Surrogate-model predictions

LaPb3 (111) (Pm-3m)/NiAs (10-11) (P6_3/mmc) interface; estimated r2SCAN+rVV10; work of separation 1.87 J/m^2
RbN3 (100) (I4/mcm)/HfO2 (101) (P4_2/nmc) interface; estimated r2SCAN+rVV10; work of separation 0.77 J/m^2